{"compound": "diamond(110)/Sn interface", "method": "ML-r²SCAN with HSE06 band edges", "remark": "this method failed a lab check", "n-type Schottky barrier [eV]": 4.2}
{"compound": "Pt(111) on a monoclinic tungsten trioxide-structured WO3(001) substrate", "method": "ML-r²SCAN+rVV10 with HSE06 band edges", "n-type Schottky barrier [eV]": 0.4}
{"compound": "Ca6GeO8", "space_group": "Fm-3m", "method": "ML-r²SCANh", "high-frequency dielectric constant": 3.2}
{"compound": "CaFeO5Ta", "space_group": "C2/c", "system": "T = 300 K", "method": "ML-r²SCAN+U", "isotope-pure lattice thermal conductivity (LTC) [W/m·K]": 2.3}